# Surrogate-model predictions for possibly hypothetical materials (not calculations)

With ML-r²SCAN, we obtain for β-BaCu2S2 (calculated at 300 K) a lattice contribution to thermal conductivity in the isotopically pure limit of 1.3 W/(m·K).
Calculations on ZnIn2Te4 (space group P2/m) with ML-r2SCAN+rVV10 yield a direction-averaged phonon thermal conductivity of the isotopically pure crystal at 300 K from the Boltzmann transport equation with r2SCAN of 2.7 W/(m·K).
With ML-r²SCAN, we obtain for Na2GeSn3P6 (space group C2) (temperature: 300) a direction-averaged phonon thermal conductivity of the isotopically pure crystal at 300 K from the Boltzmann transport equation with r2SCAN of 1.2 W/(m·K).
With ML-r2SCAN+rVV10, we obtain for tetragonal AgGeInSe4 (space group I-4, No. 82) (calculated at 300 K) a lattice contribution to thermal conductivity in the isotopically pure limit of 1.9 W/(m·K).
Calculations on CaBi6Sb6O20 (space group Immm) (at 300 K) with ML-r2SCAN+U yield a lattice contribution to thermal conductivity in the isotopically pure limit of 1.0 W/(m·K).
With ML-r²SCAN, we obtain for SnWO4 (space group P21/c) (at 300 K) a lattice contribution to thermal conductivity in the isotopically pure limit of 1.5 W/(m·K).
Calculations on hexagonal InO9Ta3 (space group P6_3/mcm, No. 193) with ML-r²SCAN yield a direction-averaged phonon thermal conductivity of the isotopically pure crystal at 300 K from the Boltzmann transport equation with r2SCAN of 2.5 W/(m·K).
Calculations on Mg2Ge2Te2SeS (space group P-1) with ML-r2SCAN+rVV10 yield a direction-averaged phonon thermal conductivity of the isotopically pure crystal at 300 K from the Boltzmann transport equation with r2SCAN of 2.0 W/(m·K).
Calculations on orthorhombic CsCuPSe3 (space group P222_1, No. 17) with ML-r²SCAN yield a direction-averaged phonon thermal conductivity of the isotopically pure crystal at 300 K from the Boltzmann transport equation with r2SCAN of 0.4 W/(m·K).
With ML-r²SCAN, we obtain for MnZrSe3 (space group C2/m) (at 300 K) a lattice contribution to thermal conductivity in the isotopically pure limit of 1.3 W/(m·K).
With ML-r²SCAN, we obtain for trigonal NaO8Tl3W2 (space group P-3m1, No. 164) (calculated at 300 K) a lattice contribution to thermal conductivity in the isotopically pure limit of 0.6 W/(m·K).
Calculations on rhombohedral gallium arsenate (space group R3m, No. 160) with ML-r²SCAN yield a direction-averaged phonon thermal conductivity of the isotopically pure crystal at 300 K from the Boltzmann transport equation with r2SCAN of 5 W/(m·K).
With ML-r2SCAN+rVV10, we obtain for Al2GaS3Cl3 (space group P-42c) (temperature: 300) a direction-averaged phonon thermal conductivity of the isotopically pure crystal at 300 K from the Boltzmann transport equation with r2SCAN of 2.1 W/(m·K).
With ML-r²SCAN, we obtain for monoclinic Ba2BiGe2 (space group P2_1/c, No. 14) a direction-averaged phonon thermal conductivity of the isotopically pure crystal at 300 K from the Boltzmann transport equation with r2SCAN of 0.8 W/(m·K).
Calculations on rhombohedral FIrS (space group R3m, No. 160) (calculated at 300 K) with ML-r2SCAN+rVV10 yield a lattice contribution to thermal conductivity in the isotopically pure limit of 34 W/(m·K).
With ML-r2SCAN+U, we obtain for monoclinic Al4Ca8Ge15HgO48Si (space group Cm, No. 8) (calculated at 300 K) a lattice contribution to thermal conductivity in the isotopically pure limit of 4 W/(m·K).
Calculations on monoclinic Cu2P2Se7 (space group C2/c, No. 15) (calculated at 300 K) with ML-r²SCAN yield a lattice contribution to thermal conductivity in the isotopically pure limit of 0.9 W/(m·K).
With ML-r2SCAN+rVV10, we obtain for CaAlSnAs4 (space group C2) a direction-averaged phonon thermal conductivity of the isotopically pure crystal at 300 K from the Boltzmann transport equation with r2SCAN of 2.3 W/(m·K).
Calculations on Ba3Sc2H2O5 (space group I4/mmm) (at 300 K) with ML-r²SCAN yield a lattice contribution to thermal conductivity in the isotopically pure limit of 5 W/(m·K).
Calculations on monoclinic Au2HgS3SeSn (space group Cm, No. 8) (calculated at 300 K) with ML-r²SCAN yield a lattice contribution to thermal conductivity in the isotopically pure limit of 0.7 W/(m·K).
Calculations on MgCaZn2O4 (space group I-42m) with ML-r2SCAN+rVV10 yield a direction-averaged phonon thermal conductivity of the isotopically pure crystal at 300 K from the Boltzmann transport equation with r2SCAN of 15 W/(m·K).
With ML-r²SCAN, we obtain for triclinic Al3O17Si3SnY3 (space group P1, No. 1) (calculated at 300 K) a lattice contribution to thermal conductivity in the isotopically pure limit of 5 W/(m·K).
With ML-r2SCAN+rVV10, we obtain for rhombohedral AsP3Pb4 (space group R-3, No. 148) a direction-averaged phonon thermal conductivity of the isotopically pure crystal at 300 K from the Boltzmann transport equation with r2SCAN of 1.5 W/(m·K).
With ML-r²SCAN, we obtain for tetragonal BiCl2O2Tb (space group P4mm, No. 99) a direction-averaged phonon thermal conductivity of the isotopically pure crystal at 300 K from the Boltzmann transport equation with r2SCAN of 4 W/(m·K).